Surrogate-model predictions

ML-estimated HSE predicts that Cl on Ge's site next to interstitial O in diamond-cubic Ge [Fd-3m] (remark: shallow levels aren't counted) has an ε(0/−1) − E_v of 0.73 eV.

ML-estimated HSE predicts that Ca on the Ga site adjacent to Hf on the Ga site in hexagonal GaN (remark: shallow levels aren't counted) has an ε(+1/0) − E_v of 0.15 eV.

estimated HSE predicts that In on the Ga site adjacent to Sn on the Ga site in zinc blende GaAs has a binding energy for neutral defects (positive = bound) of -0.02 eV.

ML-estimated HSE predicts that Lu on the Al site adjacent to Mn on the Al site in alpha-Al2O3 [R-3c, No. 167] has a binding energy for Lu_Al⁰ + Mn_Al⁰ -> (Lu_Al-Mn_Al)⁰ (positive = bound) of 0.24 eV.

ML-HSE gives the Si vacancy adjacent to a Cu interstitial in α-quartz SiO2 a binding energy for neutral defects (positive = bound) of 6.6 eV.

surrogate HSE gives Ag on the Cd site adjacent to N on the Te site in sphalerite-type CdTe a binding energy for E_F at midgap (positive = bound) of -0.28 eV.

ML-HSE predicts that Sn on the Ge site adjacent to the Si vacancy in zinc blende SiGe (alloy in an ordered configuration) (remark: shallow levels aren't counted) has an ε(−1/−2) − E_v of 0.81 eV.

surrogate HSE predicts that Y on the Hf site adjacent to a Na interstitial in monoclinic HfO2 (remark: shallow levels aren't counted) has an ε(+1/0) − E_v of 0.29 eV.

ML-HSE gives Ca on the In site adjacent to S on the O site in cubic In2O3 a binding energy for Ca_In⁻¹ + S_O⁺⁴ -> (Ca_In-S_O)⁺³ (positive = bound) of 2.25 eV.

surrogate HSE gives a substitutional P impurity adjacent to a substitutional Pd impurity in diamond cubic Si (remark: shallow levels aren't counted) an ε(+1/0) − E_v of 0.55 eV.

surrogate HSE gives Sb on the Si site adjacent to Zn on the Si site in sinoite (Si2N2O) a binding energy for Sb_Si⁺¹ + Zn_Si⁻² -> (Sb_Si-Zn_Si)⁻¹ (positive = bound) of 1.62 eV.

ML-HSE gives Li on the La site adjacent to the O vacancy in rhombohedral LaAlO3 [R-3c, No. 167] a binding energy for Li_La⁻² + V_O⁰ -> (Li_La-V_O)⁻² (positive = bound) of 0.1 eV.

ML-r²SCAN predicts that diffusion of the N_O-V_O complex in rhombohedral LiTaO3 (q = -1) has a migration barrier of 3.33 eV.

ML-predicted HSE predicts that In on the Mg site adjacent to a vanadium interstitial in rock salt MgO has a binding energy for In_Mg⁺¹ + vanadium_i⁺³ -> (In_Mg-vanadium_i)⁺⁴ (positive = bound) of -1.34 eV.

ML-HSE predicts that the P vacancy adjacent to a Cl interstitial in zinc blende GaP has a binding energy for V_P⁺¹ + Cl_i⁰ -> (V_P-Cl_i)⁺¹ (positive = bound) of 1.89 eV.

ML-predicted HSE gives Be on the Zr site adjacent to Ga on the Zr site in monoclinic HfZrO4 [Pc, No. 7] (alloy in an ordered configuration) (remark: shallow levels aren't counted) an ε(−3/−5) − E_v of 5.49 eV.